A fitted model's guesses for possibly hypothetical materials.

We ran ML-HSE06 with spin–orbit coupling on Al0.0625Ga0.9375As/Al0.0625Ga0.9375As0.625P0.375 on GaAs(001) (remark: this method failed a lab check) and found that its E$_c$(Al$_{0.0625}$Ga$_{0.9375}$As$_{0.625}$P$_{0.375}$) - E$_c$(Al$_{0.0625}$Ga$_{0.9375}$As) is 0.20 eV.
We ran ML-HSE06 with spin–orbit coupling on an In$_{0.8125}$Al$_{0.1875}$As$_{0.5}$P$_{0.5}$/InAlAs (In fraction 0.75) heterostructure, coherently strained to (001)-oriented CdS (remark: this method failed a lab check) and found that its E$_c$(In$_{0.75}$Al$_{0.25}$As) - E$_c$(In$_{0.8125}$Al$_{0.1875}$As$_{0.5}$P$_{0.5}$) is -0.13 eV.